Estimated by a model fitted to DFT

ML-r²SCAN+rVV10 run on hexagonal MnSb (10-10) covered by tetragonal BaNb7O9 (001) finished: work of separation = 0.7 J/m²
ML-r²SCAN+rVV10 run on Pm-3m HfRu(100) on Fm-3m SnF3(100) (remark: this method failed a lab check: work of separation) finished: work of separation = 4 J/m²
ML-r²SCAN+rVV10 run on cubic CoAl (110) covered by B1 ThSe (100) finished: work of separation = 2.6 J/m²
ML-r²SCAN+rVV10 run on orthorhombic AlO2H (100) covered by orthorhombic Y3Ge5 (010) (remark: this method failed a lab check: work of separation) finished: work of separation = 0.5 J/m²
ML-r²SCAN+rVV10 run on Na (110)–CrB-type NbB (010) interface (remark: this method has passed no lab check, and failed one on pairs that react) finished: work of separation = 1.2 J/m²
ML-r²SCAN+rVV10 run on cubic CuI (110) covered by hexagonal SrTa4O11 (10-12) finished: work of separation = 0.7 J/m²
ML-r²SCAN+rVV10 run on B1 NdTe (100) covered by hexagonal Ta4AlC3 (0001) finished: work of separation = 2 J/m²
ML-r²SCAN+rVV10 run on Pm-3m NbO(100) on Fm-3m PbSe(110) (remark: this method failed a lab check: work of separation) finished: work of separation = 1.7 J/m²
ML-r²SCAN+rVV10 run on tetragonal Ti5Se4 (110) covered by cubic Ca (111) finished: work of separation = 1.2 J/m²
ML-r²SCAN+rVV10 run on Fm-3m Rb2SnCl6(110) on R-3c RhF3(10-14) finished: work of separation = 1.2 J/m²
ML-r²SCAN+rVV10 run on CrB-type NiB (110) covered by tetragonal Y2BiO2 (001) finished: work of separation = 3.1 J/m²
ML-r²SCAN+rVV10 run on trigonal CdAs2O6 (10-10) covered by orthorhombic TiSi (110) (remark: this method failed a lab check: work of separation) finished: work of separation = 3.3 J/m²